YCu5–InAs(110) interface / ML-r2SCAN with HSE06 band edges (remark: this method failed a lab check) / electron barrier height: -0.57 eV
BiGa31O48 (P1), at T = 300 K / ML-r2SCAN meta-GGA / lattice thermal conductivity without isotope scattering: 6.2 W/(m K)
Ti3Cu4Ga4 (Immm) / ML-r2SCAN meta-GGA / bulk modulus B: 135 GPa
AuRhO2 (R-3m), F on O's site / ML-HSE06 hybrid DFT (remark: further charges may be stable) / E(-/0) - E_VBM: 1.46 eV
Cu2Co(AsO4)2 (P-1) / ML-r2SCAN+U / average electron effective mass: 10.1 m0
Pb3Cu8ZnO8 (C2) / ML-r2SCAN+U / valence-band hole effective mass: 2.66 m0
amorphous aluminum hafnium silicon oxide (Hf/(Al+Hf+Si) = 0.34, Si/(Al+Hf+Si) = 0.27) / ML-r2SCAN with HSE06's shift (remark: a learned potential made the glass; this method failed a lab check) / predicted Tauc gap energy E_T: 5.98 eV
β-(Al0.75In0.25)2O3/β-(Al0.375Ga0.625)2O3 heterojunction on β-AlIn0.25Ga0.75O3(−201) / an ML model of a dielectric-dependent hybrid+SOC (remark: this method failed a lab check) / band offset VBM(β-Al1.5In0.5O3) − VBM(β-Al0.75Ga1.25O3): 0.08 eV
amorphous aluminum calcium hafnium oxide (Ca/(Al+Ca+Hf) = 0.33, Hf/(Al+Ca+Hf) = 0.28) / ML-r2SCAN+rVV10 (remark: a learned potential made the glass) / mass density: 5.02 g/cm^3
Pt(001)/ZnO(10−10) (wurtzite structure) / ML-r2SCAN+rVV10 with HSE06 band edges / electron barrier height: 0.66 eV
amorphous tin zirconium indium oxide (Zr/(Sn+Zr+In) = 0.35, In/(Sn+Zr+In) = 0.19) / ML-r2SCAN+rVV10 (remark: a learned potential made the glass) / formation energy relative to the pure elements: -2.43 eV/atom
VTe7O16 (P1), (1-11) surface / ML-r2SCAN meta-GGA / surface formation energy: 0.42 J m-2
YTmI2O2 (Cm), temperature: 300 / ML-r2SCAN meta-GGA / directionally averaged lattice thermal conductivity κ_l at room temperature for a monoisotopic composition (Peierls–Boltzmann equation, r2SCAN): 4.2 W/(m K)
CsRbTiS3 (C2/m) / ML-r2SCAN meta-GGA / electronic contribution to the dielectric constant: 3.88
SbPS3 (P21/c) / ML-r2SCAN+rVV10 (remark: without LO-TO splitting) / highest-frequency Γ mode without LO–TO splitting: 576 cm^-1
GdFePd4 (P-6m2) / ML-r2SCAN meta-GGA / predicted band-gap energy: 0.00 eV